Estimated by a model fitted to DFT

[ML-estimated HSE06] Hf0.5Zr0.5O2 in hafnia's polar orthorhombic form, with Hf and Zr in alternate (001) planes, Ge_Hf-Y_Hf complex: equilibrium binding energy at the host's own trapped hole's level = 0.26 eV
[estimated HSE06] BN (F-43m), substitutional C on the B sublattice next to a Ni_i interstitial: pair binding energy for a Fermi level at the valence band's top = -1.57 eV
[surrogate HSE06] hexagonal GaN, K on Ga's site next to a vacancy of Ga: binding energy (positive if they attract) (K_Ga(-2) + v_Ga(-1) → K_Ga–v_Ga(-3)) = 0.53 eV
[ML-r2SCAN] Y2O3 (Ia-3), W atom at an interstitial site in the +3 charge state, bixbyite: energy barrier for diffusion (excluding formation) = 2.25 eV
[ML-estimated r2SCAN] In2O3 (Ia-3), +2 state of interstitially diffusing W, bixbyite: migration barrier = 1.83 eV
[ML-HSE06] antiferrodistortive SrTiO3, single Cl interstitial with Li substituting for Sr as its nearest neighbour: stabilization energy of the pair in Li_Sr(-1) + Cl_i(0) → Li_Sr–Cl_i(-1) = 0.6 eV
[surrogate HSE06] BeO (P63mc), interstitial S with charge +2, wurtzite: migration barrier = 2.12 eV
[ML-predicted HSE06] monoclinic ZrO2, interstitial Ni atom [+1]: long-range migration barrier = 2.36 eV
[surrogate r2SCAN] NiSi2, vacancy-assisted C on Ni sites (with V_Ni), fluorite-type: activation energy for migration = 2.57 eV
[ML-HSE06] beta-Si3N4, Si replacing a N atom paired with Y at a Si site (remark: shallow levels aren't counted): +1/0 level relative to the VBM = 2.16 eV
[ML-estimated HSE06] monoclinic HfO2 (P21/c), substitutional Mo on the Hf site directly beside the Y_Hf substitutional defect (remark: shallow levels aren't counted): transition level above valence band (-1/-2) = 4.82 eV
[estimated HSE06] α-quartz GeO2, C_O-Cu_Ge complex (remark: shallow levels aren't counted): thermodynamic +2/+1 level above the valence band = 1.62 eV